1. Ag$_2$Zr(SeO$_3$)$_2$F$_2$(010) surface (space group Cmce, No. 64): ML-DFT-r2SCAN IP 5.2 eV